{"compound": "Li2HfTeSeS", "space_group": "C2/m", "system": "at 300 K", "method": "ML-r²SCAN", "κ_lat without phonon-isotope scattering [W/(m·K)]": 2.03}
{"compound": "tetragonal LaFe2Pt4", "space_group": "I4/mmm", "method": "ML-r²SCAN", "enthalpy of formation [eV per atom]": -0.59}
{"compound": "Ge channel with an a-Si0.7B0.3O1.13N0.48 dielectric", "method": "ML-r2SCAN with hybrid band edges, after melting in r2SCAN", "remark": "this method failed a lab check", "conduction-edge offset (Si0.7B0.3O1.13N0.48 minus Ge) [eV]": 4.12}
{"compound": "glassy Sb31Ge24Si21Te24", "method": "ML-r2SCAN+rVV10", "remark": "a learned potential made the glass", "modulus of elasticity [GPa]": 39.1}
{"compound": "hexagonal Dy3FeGaS7", "space_group": "P6_3", "system": "T/K = 300", "method": "ML-r²SCAN", "κ_lat without phonon-isotope scattering [W/(m·K)]": 0.91}
{"compound": "tetragonal AlCrAsO6", "space_group": "I4_1md", "method": "ML-GGA-PBEsol", "ρ(300 K) [μΩ·cm]": 56}
{"compound": "hexagonal manganese telluride", "space_group": "P6_3/mmc", "system": "neutral Te-site vacancy, in the tellurium-rich limit", "method": "ML-r2SCAN+rVV10", "ΔEf [eV]": 3.21}
{"compound": "amorphous Ni58Zr29B13 oxide", "method": "ML-r2SCAN+rVV10", "remark": "a learned potential made the glass", "ρ [g/cc]": 5.18}
{"compound": "film of cubic YN(100) on monoclinic TaON(111)", "method": "ML-r2SCAN+rVV10", "remark": "this method failed a lab check", "separation work [J/m^2]": 1.13}
{"compound": "Au(001) bonded to Sr2TiO4(001)", "method": "ML-r2SCAN+rVV10 with HSE06 band edges", "Ec − EF at the interface [eV]": 1.66}
{"compound": "orthorhombic Sr2CaP2", "space_group": "Cmc2_1", "system": "Ca interstitial migration, ion charge: 3, path: the easiest", "method": "ML-r2SCAN on a learned potential's paths", "activation barrier for hopping [eV]": 0.75}
{"compound": "monoclinic BaScO(SbO4)", "space_group": "C2/c", "method": "ML-r²SCAN", "me* [m_e]": 0.50}
{"compound": "trigonal LaRePtO6", "space_group": "P-3m1", "method": "ML-r²SCAN", "average linear thermal expansivity at room temperature [ppm/°C]": 3.1}
{"compound": "CdMn2GeI8", "space_group": "P2/m", "method": "ML-r2SCAN+U+rVV10", "me* [m_e]": 0.85}
{"compound": "In2GeSe4", "space_group": "P21/c", "system": "(100) surface", "method": "ML-r2SCAN+rVV10", "valence band maximum below the vacuum level [eV]": 5.58}
{"compound": "(10-10) hexagonal Mg2Sn3Te8 surface", "space_group": "P6_3mc", "system": "from the bulk band edges", "method": "ML-HSE", "valence band maximum below the vacuum level [eV]": 5.51}